BaAg3Si (#107) was studied in ML-r²SCAN, where its smallest eigenvalue of the unscreened plasma frequency tensor equals 3.35 eV. Within ML-r²SCAN, BaLa2HfZn3Co (#38) is found to have a smallest eigenvalue of the unscreened plasma frequency tensor of 1.83 eV. ZnPPt4N2 (Cm) was studied in ML-r²SCAN, where its smallest eigenvalue of the unscreened plasma frequency tensor equals 1.87 eV. YTa3Ga2 (#42) was studied in ML-r²SCAN, where its smallest eigenvalue of the unscreened plasma frequency tensor equals 2.62 eV. Within ML-r²SCAN, La2Ga7Sn2GeAu10 (#115) is found to have a smallest eigenvalue of the unscreened plasma frequency tensor of 3.23 eV. Within ML-r²SCAN, La2Zn4Cu5Au (#59) is found to have a smallest eigenvalue of the unscreened plasma frequency tensor of 3.25 eV. Within ML-r²SCAN, Y4La5Hf2 (#10) is found to have a smallest eigenvalue of the unscreened plasma frequency tensor of 1.91 eV. Within ML-r²SCAN, VFe3Rh6 (I4/mmm) is found to have a smallest eigenvalue of the unscreened plasma frequency tensor of 3.42 eV. Ti2TeCu (#123) was studied in ML-r²SCAN, where its smallest eigenvalue of the unscreened plasma frequency tensor equals 2.14 eV. Sc6TiInAu (P3m1) was studied in ML-r²SCAN, where its smallest eigenvalue of the unscreened plasma frequency tensor equals 1.17 eV. Mg6AuGa5 (R3c) was studied in ML-r²SCAN, where its smallest eigenvalue of the unscreened plasma frequency tensor equals 5.85 eV. Mo2IrPd5 (#55) was studied in ML-r²SCAN, where its smallest eigenvalue of the unscreened plasma frequency tensor equals 3.29 eV. Within ML-r²SCAN, Sc5Ir4Al (#160) is found to have a smallest eigenvalue of the unscreened plasma frequency tensor of 2.27 eV. Within ML-r²SCAN, RbY3S4 (#194) is found to have a smallest eigenvalue of the unscreened plasma frequency tensor of 1.08 eV. Ta6Ga5Sn (Immm) was studied in ML-r²SCAN, where its smallest eigenvalue of the unscreened plasma frequency tensor equals 4.19 eV. Within ML-r²SCAN, Ti4SiB7 (#164) is found to have a smallest eigenvalue of the unscreened plasma frequency tensor of 3.17 eV. Within ML-r²SCAN, AgAu11In (#12) is found to have a smallest eigenvalue of the unscreened plasma frequency tensor of 6.89 eV. La4SiBiTi2 (#10) was studied in ML-r2SCAN+rVV10, where its smallest eigenvalue of the unscreened plasma frequency tensor equals 1.43 eV. ScDy3C2 (P-3m1) was studied in ML-r²SCAN, where its smallest eigenvalue of the unscreened plasma frequency tensor equals 1.12 eV. LiMg2Ga (P-62m) was studied in ML-r²SCAN, where its smallest eigenvalue of the unscreened plasma frequency tensor equals 3.15 eV. Within ML-r²SCAN, Cu6SeZn12 (#148) is found to have a smallest eigenvalue of the unscreened plasma frequency tensor of 4.99 eV. Within ML-r²SCAN, La2Pt4Ge3Bi (#115) is found to have a smallest eigenvalue of the unscreened plasma frequency tensor of 3.13 eV. Pd9Cu2Zn (#123) was studied in ML-r²SCAN, where its smallest eigenvalue of the unscreened plasma frequency tensor equals 5.77 eV. Within ML-r²SCAN, PdMgSb4 (P21/c) is found to have a smallest eigenvalue of the unscreened plasma frequency tensor of 2.94 eV.